Estimates from a network trained on simulations for known or invented materials.

Na₂₁Ca₁₄HfTa₇C₂N₃₂(001) (space group C2/c, #15), from the bulk band edges by ML-HSE => ionisation energy 2.6 eV
Li₂SnH₆(001) (space group P4₂/mnm, #136), from the bulk band edges by ML-HSE => ionisation energy 5.8 eV
Be4Al7BO16 (space group P1), (111) surface, from the bulk band edges by ML-r²SCAN => ionisation energy 7.1 eV
MgIn₂O₄(010) (space group Cmcm, #63), from the bulk band edges by ML-r2SCAN+U => ionisation energy 7.3 eV
BiBeO(PO₄) (space group P2₁/c, #14), (10-1) facet, from the bulk band edges by ML-HSE => ionisation energy 7.8 eV
Te₂O₃F₂(1-10) (space group P-1, #2), from the bulk band edges by ML-r2SCAN+rVV10 => ionisation energy 6.9 eV
Na₂BaU₂O₇(001) (space group I4/mmm, #139), from the bulk band edges by ML-r2SCAN+U => ionisation energy 3.4 eV
BeSiAs₂(001) (space group I-42d, #122), from the bulk band edges by ML-HSE => ionisation energy 5.8 eV
V₂Se₂O₉(151) (space group Fdd2, #43), from the bulk band edges by ML-HSE => ionisation energy 9.3 eV
paraelectric LaGeBO₅(01-12), from the bulk band edges by ML-r²SCAN => ionisation energy 7.2 eV
MgAl3GeTe8As7 (space group C2), (001) surface, from the bulk band edges by ML-r²SCAN => ionisation energy 5.2 eV
NaMgVO₄(131) (space group Cmcm, #63), from the bulk band edges by ML-r²SCAN => ionisation energy 7.6 eV
RaYAgSe₃(130) (space group Cmcm, #63), from the bulk band edges by ML-r2SCAN+rVV10 => ionisation energy 4.3 eV
KLiSe (space group P4/nmm), (211) surface, from the bulk band edges by ML-r2SCAN+rVV10 => ionisation energy 4.2 eV
NaCuAl₂S₄(110) (space group Pmn2₁, #31), from the bulk band edges by ML-HSE => ionisation energy 5.6 eV
CaY₂Te₂Se₂(10-1) (space group P2/m, #10), from the bulk band edges by ML-HSE => ionisation energy 5.4 eV
HfSiO₄(110) (space group I4₁/amd, #141), from the bulk band edges by ML-HSE => ionisation energy 9.4 eV
Ag2NO3F (space group C2/c), (001) surface, from the bulk band edges by ML-r²SCAN => ionisation energy 6.3 eV
CoSi₈O₄F₄·4H₂O(100) (space group P-1, #2), from the bulk band edges by ML-HSE => ionisation energy 6.4 eV
PbCuO₂Cl(113) (space group P2₁/m, #11), from the bulk band edges by ML-HSE => ionisation energy 6.7 eV
LuScO₃(001) (space group Pnma, #62), from the bulk band edges by ML-r²SCAN => ionisation energy 5.9 eV
CdIn2S4 (space group Fd-3m), (211) surface, from the bulk band edges by ML-r²SCAN => ionisation energy 6.8 eV
RbSrSbTeS5 (space group C2/c), (010) surface, from the bulk band edges by ML-HSE => ionisation energy 5.0 eV
SrY2Te4 (space group Pnma), (001) surface, from the bulk band edges by ML-HSE => ionisation energy 5.4 eV
BaMn(CO3)2 (space group R-3), (10-14) surface, from the bulk band edges by ML-HSE => ionisation energy 6.0 eV
CaZn₃O₄(110) (space group Pm-3n, #223), from the bulk band edges by ML-HSE => ionisation energy 6.2 eV
Ra₂LaMoO₆(20-1) (space group C2/m, #12), from the bulk band edges by ML-r2SCAN+U => ionisation energy 2.5 eV
K₂Sb₄O₁₁(111) (space group C2/m, #12), from the bulk band edges by ML-r²SCAN => ionisation energy 6.9 eV
scheelite-type AgReO₄(101), from the bulk band edges by ML-HSE => ionisation energy 7.5 eV
C₁₈H₁₆CdHg₁₄O₂(10-1) (space group P-1, #2), from the bulk band edges by ML-r2SCAN+rVV10 => ionisation energy 5.2 eV
Sr₃Y₂O₆(103) (space group I4/mmm, #139), from the bulk band edges by ML-r2SCAN+U => ionisation energy 3.4 eV
CsLuMgTe₃(010) (space group Cmcm, #63), from the bulk band edges by ML-r2SCAN+rVV10 => ionisation energy 2.9 eV